KPt<sub>2</sub>Zn<sub>4</sub> [P4/mmm] | ML-DFT (r2SCAN) | imaginary dielectric function ε<sub>2</sub> (interband only) at 3 eV: 6.86